{"formula": "Ag1 Sc1 Te4 Zn2", "sg": "R-3, #148", "xc": "an ML model of an optimally tuned hybrid with spin-orbit coupling", "predicted band gap Eg [eV]": 1.76}
{"formula": "Cl2 H20 N2 O1 Pb12 Pt1", "sg": "P-1, #2", "xc": "ML-HSE06", "predicted band gap Eg [eV]": 1.93}
{"formula": "CaBe6Zn3SiN8", "sg": "Cm", "xc": "ML-DD-r²SCANH with spin-orbit coupling", "predicted band gap Eg [eV]": 4.47}
{"formula": "AlTiH3CO3", "sg": "R-3, #148", "xc": "ML-HSE06", "predicted band gap Eg [eV]": 4.70}
{"formula": "CsLuZnS3", "sg": "Cmcm", "xc": "ML-HSE06", "predicted band gap Eg [eV]": 3.70}
{"formula": "Ca4 F4 O8 W1 Y2", "sg": "P-1, #2", "xc": "ML-G0W0 with spin-orbit coupling", "predicted band gap Eg [eV]": 5.72}
{"formula": "La12 S28 Ti5", "sg": "P1, #1", "xc": "ML-HSE06", "predicted band gap Eg [eV]": 1.69}
{"formula": "Cs3Cd2I7", "sg": "Pbam", "xc": "ML-HSE06", "predicted band gap Eg [eV]": 2.91}